# Approximate values from a learned model (not calculations)

Q: What does ML-r²SCAN give for the (04-1) surface of Ga3La3Ca6SeO20 [P1]?
A: The specific surface energy is 1.11 J/m^2.